Surrogate-model predictions

{"compound": "cubic HfMo₂(111) deposited on cubic TbMg(111)", "method": "ML-predicted r2SCAN+rVV10", "ideal work of separation [J/m2]": 3.77}
{"compound": "hexagonal Ti₅Si₃(0001) deposited on cubic SrF₂(111)", "method": "ML-predicted r2SCAN+rVV10", "remark": "this method failed a lab check: work of separation", "ideal work of separation [J/m2]": 1.34}
{"compound": "trigonal ZrTe₂(0001) deposited on cubic V₃Ge(111)", "method": "ML-predicted r2SCAN+rVV10", "ideal work of separation [J/m2]": 2.24}
{"compound": "Al(001) on LaOCl(001) (matlockite structure)", "method": "ML-predicted r2SCAN+rVV10", "remark": "this method failed a lab check: a work of adhesion's change between two substrates", "ideal work of separation [J/m2]": 0.29}